Predictions of a model fitted to DFT for real and hypothetical materials (not first-principles results):

According to ML-r2SCAN, LaFeGe in P6₃/mmc has a plasma frequency of 1.93 eV.